A fitted model's guesses for materials that may not exist (not first-principles results).

When Na1 Nd1 O2 (R-3m) is calculated with ML-r2SCAN+rVV10 and r2SCAN, the maximum IR mode intensity is 1820 km/mol.
When ZnVF6 (C2/m) is calculated with ML-r2SCAN+U and HSE06, the maximum IR mode intensity is 968 km/mol.
We ran ML-r2SCAN+rVV10 and r2SCAN on F8 In2 Mg1 (C2/m) and found that its maximum IR mode intensity is 544 km/mol.
We ran ML-r2SCAN+rVV10 and r2SCAN on Ag8Ga7AlSe8S8 (P1) and found that its maximum IR mode intensity is 689 km/mol.
We ran ML-r2SCAN+U and HSE06 on Am1 B1 O4 Sb1 (Pnma) and found that its maximum IR mode intensity is 1660 km/mol.
When Mg2 O5 Sc2 (C2/m) is calculated with ML-r2SCAN meta-GGA, the maximum IR mode intensity is 1746 km/mol.
We ran ML-r2SCAN+rVV10 and r2SCAN on Cd2 S2 Se6 Si3 (P2) and found that its maximum IR mode intensity is 774 km/mol.
When Cu4 Mg1 Mo4 Ni3 O20 (C2/c) is calculated with ML-r2SCAN meta-GGA, the maximum IR mode intensity is 3661 km/mol.
We ran ML-r2SCAN+rVV10 and r2SCAN on manganese chloride (P2$_{1}$/c) and found that its maximum IR mode intensity is 188 km/mol.
We ran ML-r2SCAN meta-GGA on F6 Hf1 K1 Na1 (P-3) and found that its maximum IR mode intensity is 665 km/mol.
We ran ML-r2SCAN meta-GGA on scandium oxyorthosilicate (C2/c) and found that its maximum IR mode intensity is 925 km/mol.
When bismuth disulfide (C2/m) is calculated with ML-r2SCAN+rVV10 and r2SCAN, the maximum IR mode intensity is 620 km/mol.